Provenance: each value below was estimated by a machine-learned model emulating the named method, and none was calculated or measured. Some random noise has been added.

Note that the estimated hybrid DFT (HSE06) binding energy for neutral defects (positive if bound) for a pair made of Mn in an interstitial position and Sc replacing Ga in zinc-blende gallium(III) antimonide is about 1.32 eV.
Based on estimated hybrid DFT (HSE06), the binding energy for neutral pair from neutral constituents (positive if bound) for substitutional Bi complexed with substitutional Co in Si-I is estimated at about 1.4 eV.
The pair binding energy (positive = bound) for neutral defects obtained with estimated hybrid DFT (HSE06) for Fe incorporated on the Sr sublattice paired with vanadium incorporated on the Ti sublattice in tetragonal SrTiO$_3$ (I4/mcm) is about 0.33 eV.
Based on estimated DFT (r2SCAN), the work of separation (relaxed separated slabs minus the joined interface, per unit area, with the impurity on its preferred side) for the In(101)/ZnO(11-20) junction incorporating chlorine impurities at 1.2e15 cm⁻² (remark: not checked against measurements) is estimated at about 0.7 J/m^2.
Within the estimated hybrid DFT (HSE06) approximation, the binding energy (positive if they attract) (between neutral defects) for the complex formed by a substitutional Se impurity at the O site and a S interstitial defect in rutile GeO2 (P4_2/mnm) takes the value 0.7 eV.
In estimated hybrid DFT (HSE06), the binding energy (isolated defects minus complex) for neutral pair from neutral constituents associated with a vacancy of Si next to Zn on Si's site in 3C-SiC (F-43m) is about 0.36 eV.
